Throughout this document, values are a machine-learned model's estimates of what the named functional would produce, not calculations or measurements. Some random noise has been added.

ML-predicted HSE06 predicts the neutral-pair binding energy for a pair of adjacent defects in TiO2 (P42/mnm) comprising an extra Cr atom between lattice sites and Br occupying one O site to be -0.32 eV.
Going by ML-predicted HSE06, the binding energy (drop in energy from two distant neutral defects to one neutral pair) for Br occupying one O site and P occupying one Sc site in adjacent positions in the Sc2O3 (Ia-3) lattice should be -0.1 eV.
The ML-predicted HSE06 neutral binding energy (referenced to the two isolated neutral defects, positive if pairing is favoured) for the Sc adatom paired with Mg at a site normally held by Mo at nearest-neighbour distance in monolayer MoS2 is 4.4 eV.
Our ML-predicted r2SCAN estimate of the energy of segregation (dopant at the optimal interface site minus dopant in the semiconductor) for B on the Si sublattice placed at the NiAs (NiAs type)-on-SiGe(001) interface (remark: an idealized interface) is -0.5 eV.
For the 1NN complex of the P_O substitutional defect with interstitial Na in GeO2 (P42/mnm) (remark: all defects neutral), ML-predicted HSE06 gives the binding energy as 2.2 eV.
In the case of interstitial Pd at the plane of contact between Rh and Ge(001) (remark: an idealized interface), the bulk-to-interface segregation energy from ML-predicted r2SCAN is about -1.8 eV.
ML-predicted r2SCAN+rVV10 impurity-modified work of separation for Tl(0001) bonded to CrB-type NbB(111) with a sheet density of 1.1e15 H atoms per cm² in between (remark: this method has passed no lab check, and failed one on pairs that react): 0.70 J/m².
Evaluating the dopant segregation energy (best interface site relative to the semiconductor interior, negative if the interface is preferred) for substitutional Se at the La (fcc)/Si(111) interface (remark: an idealized interface) with ML-predicted r2SCAN gives -1.3 eV.
